Surrogate-model predictions

Task: estimate the ML-predicted r2SCAN+rVV10 result for Cu(100) with a ScPt(110) overlayer.
Answer: work of separation 2.91 J/m²

Task: estimate the ML-predicted r2SCAN+rVV10 result for ScPd₃(110) with a Nb₂Se₃(101̄) overlayer.
Answer: work of separation 1.61 J/m²

Q: What does ML-predicted r2SCAN+rVV10 give for rhombohedral Ga₂O₃(0001) with a MgPdF₆(0001) overlayer?
A: The work of separation is 1.02 J/m².

Q: What does ML-predicted r2SCAN+rVV10 give for CsCl(110) with a Ru(0001) overlayer (remark: this method failed a lab check: work of separation)?
A: The work of separation is 0.59 J/m².